{"formula": "tetragonal Li2LaPa2O7 (103) surface", "sg": "I4/mmm", "xc": "ML-DFT-r2SCAN", "work function Φ [eV]": 2.44}